Estimates for ideal, clean interfaces

Rh2P(111) (Fm-3m) on MgSiAs2(110) (I-42d) | estimated r2SCAN+rVV10 (remark: this method failed a lab check: work of separation) | W_sep 1.65 J m⁻²
ThRh3(100) (Pm-3m) on Lu2Si2O7(110) (C2/m) | estimated r2SCAN+rVV10 (remark: this method failed a lab check: work of separation) | W_sep 1.19 J m⁻²
Mg(0001)/Zr-terminated 211 MAX-structured Zr2SnC(0001) | estimated r2SCAN+rVV10 (remark: this method has passed no lab check, and failed one on pairs that react) | W_sep 2.4 J m⁻²
R-3m Ti5Al2C3(0001) on Pm-3m TbMg(100) | estimated r2SCAN+rVV10 | W_sep 2.96 J m⁻²
Fm-3m Co(111) on I41/amd SrCu2O2(100) | estimated r2SCAN+rVV10 (remark: this method failed a lab check: work of separation) | W_sep 1.4 J m⁻²
NbAs(103) (I4_1md) on In2Ge2O7(110) (C2/m) | estimated r2SCAN+rVV10 (remark: this method failed a lab check: work of separation) | W_sep 1.24 J m⁻²
AgLaOS(102) (P4/nmm) on Bi2OS2(001) (P4/nmm) | estimated r2SCAN+rVV10 | W_sep 0.78 J m⁻²
Im-3 IrAs3(100) on P4/nmm NdSF(001) | estimated r2SCAN+rVV10 | W_sep 0.71 J m⁻²
Nb3B2(110) (P4/mbm) on Nb21S8(100) (I4/m) | estimated r2SCAN+rVV10 | W_sep 4.23 J m⁻²
TiRu(110) (Pm-3m) on Nb3Se4(10-10) (P6_3/m) | estimated r2SCAN+rVV10 | W_sep 2.04 J m⁻²
TaO2(100) (P4_2/mnm) on Ag2SO4(001) (Fddd) | estimated r2SCAN+rVV10 (remark: this method failed a lab check: work of separation) | W_sep 1.53 J m⁻²
F-43m CdS(100) on F-43m InAs(100) | estimated r2SCAN+rVV10 | W_sep 1.3 J m⁻²
Er(0001) (P6_3/mmc) on Bi(01-12) (R-3m) | estimated r2SCAN+rVV10 | W_sep 2.26 J m⁻²
TiIr3(111) (Pm-3m) on HfW2(111) (Fd-3m) | estimated r2SCAN+rVV10 | W_sep 6 J m⁻²
Tl(0001) on V2C(110) (ζ-Fe2N structure) | estimated r2SCAN+rVV10 (remark: this method has passed no lab check, and failed one on pairs that react) | W_sep 1.98 J m⁻²
TaIrTe4(001) (Pmn2_1) on Nb6C5(11-1) (C2/m) | estimated r2SCAN+rVV10 | W_sep 1.52 J m⁻²
WTe2(001) (Pmn2_1) on CuAu3(110) (Pm-3m) | estimated r2SCAN+rVV10 | W_sep 0.97 J m⁻²
CuGaTe2(110) (I-42d) on CdSnP2(110) (I-42d) | estimated r2SCAN+rVV10 | W_sep 1.32 J m⁻²
Fm-3m Ag(100) on Fm-3m NdTe(100) | estimated r2SCAN+rVV10 | W_sep 1.19 J m⁻²
Fm-3m LaH2(110) on Pm-3m SrHg(100) | estimated r2SCAN+rVV10 | W_sep 1.1 J m⁻²
MgAu(100) (Pm-3m) on NbAs(001) (I4_1md) | estimated r2SCAN+rVV10 | W_sep 3.15 J m⁻²
Ta3B2(100) (P4/mbm) on Ta2C(01-11) (P-3m1) | estimated r2SCAN+rVV10 | W_sep 4.42 J m⁻²
P4/mbm Ta3B2(111) on P4mm BaTiO3(110) | estimated r2SCAN+rVV10 (remark: this method failed a lab check: work of separation) | W_sep 2.08 J m⁻²
Hf3Ge(110) (P4_2/n) on TiRu(110) (Pm-3m) | estimated r2SCAN+rVV10 | W_sep 4.39 J m⁻²